Estimated by a model fitted to DFT

rhombohedral ZnGeO$_{3}$(0001)/orthorhombic MgNb$_{2}$O$_{6}$(100) junction; estimated r²SCAN+rVV10; work of separation 1.6 J/m²
cubic GdSb(100)/cubic RbH(100) junction; estimated r²SCAN+rVV10 (remark: this method failed a lab check: work of separation); work of separation 0.5 J/m²
cubic Ag(111)/tetragonal Ni$_{3}$P(110) junction; estimated r²SCAN+rVV10; work of separation 2.1 J/m²
hexagonal Zr(10$\bar{1}$1)/cubic BaF$_{2}$(111) junction; estimated r²SCAN+rVV10 (remark: this method failed a lab check: work of separation); work of separation 1 J/m²